ML estimates for known or invented materials (not first-principles results).

[ML-r2SCAN+rVV10] monoclinic NbTaO5(110) [Cc, no. 9]: γ_surf = 1.20 J/m2
[ML-r2SCAN] tetragonal Cu2Y2La(310) [P4/mbm, no. 127]: γ_surf = 1.09 J/m2
[ML-r2SCAN] orthorhombic CuIrCo2Y8(011) [C222, no. 21]: γ_surf = 1.04 J/m2
[ML-r2SCAN] TlGe3SbTe5 [R3m], (10-17) surface: γ_surf = 0.24 J/m2